formula & method & remark & work of separation [J/m²] \\
\hline
orthorhombic AuSn4(010) grown on bct In(101) & ML-r²SCAN+rVV10 & this method failed a lab check & 0.98 \\
rhombohedral SmSI(0001) grown on eulytine-type Bi4Ge3O12(110), lattice match 2 & ML-r²SCAN+rVV10 & this method failed a lab check & 0.16 \\
trigonal BaMg2Bi2(0001) grown on post-perovskite CaPtO3(010) & ML-r²SCAN+rVV10 & this method failed a lab check & 2.81 \\
Pnma NaMgF3(001) on Pm-3m K3AuO(110) & ML-r²SCAN+rVV10 & this method failed a lab check & 0.49 \\
fcc Cu(110) grown on hexagonal Ta3AlC2(0001) & ML-r²SCAN+rVV10 & this method failed a lab check & 4.16 \\
hexagonal Hf(0001) grown on α-Ti3SiC2(0001) & ML-r²SCAN+rVV10 & this method failed a lab check & 4.69 \\
I4/mmm Gd2BiO2(001) on R-3m Bi(0001), fit 2 & ML-r²SCAN+rVV10 & this method failed a lab check & 1.48 \\
hexagonal LaGa2(10-11) grown on monoclinic MnPS3(001) & ML-r²SCAN+rVV10 & this method failed a lab check & 0.63 \\
trigonal TiS2(0001) grown on cubic GaP(111)B, lattice match 2 & ML-r²SCAN+rVV10 & this method failed a lab check & 0.61 \\
hexagonal CaP(10-10) grown on tetragonal AlInP2(100) [zincblende (110)] & ML-r²SCAN+rVV10 & this method failed a lab check & 1.40 \\
monoclinic La2SiO5(100) grown on orthorhombic NdBO3(101) & ML-r²SCAN+rVV10 & this method failed a lab check & 1.36 \\
trigonal Ac2O3(0001) grown on rhombohedral MoS2(0001) & ML-r²SCAN+rVV10 & this method failed a lab check & 0.39 \\